Zr12Al3Sn (Pmmm) by ML-r2SCAN => Drude plasma energy (maximum over directions) 3.2 eV
InIr2Al8 (C2/m) by ML-r2SCAN => Drude plasma energy (maximum over directions) 4.8 eV